Machine-learning estimates, not calculations

Crystal	Theory	Remark	Result
Li(110) on BaCO3(100)	ML-predicted r²SCAN+rVV10	this method failed a lab check: work of separation	work of interfacial separation 0.73 J/m²
Cu15Si4(110) on Nb2AlC(10-10)	ML-predicted r²SCAN+rVV10	-	work of interfacial separation 2.79 J/m²
Fm-3m ZrN(100) on P-4m2 InGaAs2(001) [zincblende (100)]	ML-predicted r²SCAN+rVV10	this method failed a lab check: work of separation	work of interfacial separation 1.2 J/m²
RuAl(110) on LaOBr(001)	ML-predicted r²SCAN+rVV10	this method failed a lab check: work of separation	work of interfacial separation 0.47 J/m²
Ir(111) on TlErS2(0001)	ML-predicted r²SCAN+rVV10	this method failed a lab check: work of separation	work of interfacial separation 0.86 J/m²
Pm-3m NbRh3(111) on C2/m TaTe2(20-1)	ML-predicted r²SCAN+rVV10	-	work of interfacial separation 1.84 J/m²
NiSi(001) on NiB(010)	ML-predicted r²SCAN+rVV10	-	work of interfacial separation 3.06 J/m²
V(100) on PdGa(100)	ML-predicted r²SCAN+rVV10	-	work of interfacial separation 3.51 J/m²
P63/mmc MoSe2(0001) on Fm-3m PbS(111)	ML-predicted r²SCAN+rVV10	-	work of interfacial separation 0.28 J/m²
Ti(0001)/GaN(10−10)	ML-predicted r²SCAN+rVV10	this method failed its lab check	work of separation (WoS) 3.37 J/m²
ScAl3C3(0001) on BaPdS2(010)	ML-predicted r²SCAN+rVV10	-	work of interfacial separation 2.02 J/m²
YPt3(100) on Nb4N5(100)	ML-predicted r²SCAN+rVV10	-	work of interfacial separation 2.86 J/m²
Fm-3m MgS(100) on Pnma SrHfO3(101)	ML-predicted r²SCAN+rVV10	-	work of interfacial separation 0.9 J/m²
Im-3m Na(100) on Fd-3m Fe3O4(111)	ML-predicted r²SCAN+rVV10	-	work of interfacial separation 1.6 J/m²
Pnma PdGe(111) on R-3m LiPb(11-20)	ML-predicted r²SCAN+rVV10	-	work of interfacial separation 1.61 J/m²
P63/mcm Y5Si3(0001) on Fm-3m BaF2(111)	ML-predicted r²SCAN+rVV10	this method failed a lab check: work of separation	work of interfacial separation 0.86 J/m²
Pm-3m ZrRu(100) on P63/mmc Be(10-10)	ML-predicted r²SCAN+rVV10	-	work of interfacial separation 4.78 J/m²
TaAs2(20-1) on VB2(10-11)	ML-predicted r²SCAN+rVV10	-	work of interfacial separation 2.17 J/m²
YIr2(110) on YB12(110)	ML-predicted r²SCAN+rVV10	-	work of interfacial separation 5.34 J/m²
Ti(0001) on BaAg5(11-21)	ML-predicted r²SCAN+rVV10	-	work of interfacial separation 2.46 J/m²
NbIr(101) on Cu2ZnGeSe4(101)	ML-predicted r²SCAN+rVV10	this method failed a lab check: work of separation	work of interfacial separation 2.37 J/m²
Ga(001) on orthorhombic CsPbBr3(010)	ML-predicted r²SCAN+rVV10	this method failed a lab check: work of separation	work of interfacial separation 0.45 J/m²
GdNbO4(22-1) on MgAl2Se4(0001)	ML-predicted r²SCAN+rVV10	-	work of interfacial separation 0.46 J/m²
BaAg2(011) on ThSe(100)	ML-predicted r²SCAN+rVV10	-	work of interfacial separation 0.81 J/m²
I4/mcm W5Si3(100) on P6/mmm NbAu2(10-11)	ML-predicted r²SCAN+rVV10	-	work of interfacial separation 3.05 J/m²
R-3m RbLaS2(0001) on Fd-3m Si(111)	ML-predicted r²SCAN+rVV10	-	work of interfacial separation 0.31 J/m²
TaB2(0001) on K2Pt(111)	ML-predicted r²SCAN+rVV10	this method failed a lab check: work of separation	work of interfacial separation 0.95 J/m²
Fm-3m Ag(110) on C2/m ZnV2O6(001)	ML-predicted r²SCAN+rVV10	this method failed a lab check: work of separation	work of interfacial separation 0.66 J/m²
ZnAs(001) on t-ZrO2(001)	ML-predicted r²SCAN+rVV10	-	work of interfacial separation 0.79 J/m²
Os(0001) on TaN-ended TaN(11−21) (ε-TaN structure)	ML-predicted r²SCAN+rVV10	this method has passed no lab check, and failed one on pairs that react	work of separation (WoS) 3.65 J/m²
V3Sn(111) on hexagonal YSi2(11-20)	ML-predicted r²SCAN+rVV10	-	work of interfacial separation 3.38 J/m²
TiO(20-1) on NbSi2(10-10)	ML-predicted r²SCAN+rVV10	-	work of interfacial separation 2.43 J/m²